Estimated by a model fitted to DFT

compound; symmetry; case; functional; result
MoS2; P63/mmc; migration of interstitial W, bulk 2H, charge +2; surrogate HSE06; migration energy 1.35 eV
InGaZnO4; P2/m; migration of interstitial W, ordered crystalline, charge +1; ML-predicted HSE06; long-range migration barrier 0.95 eV
zinc-blende GaAs; -; P interstitial with charge 0; ML-predicted r2SCAN; diffusion barrier 0.7 eV
TaN; P-6m2; Pt substituting N and migrating via a N vacancy, WC-type; ML-estimated r2SCAN; migration energy 4.82 eV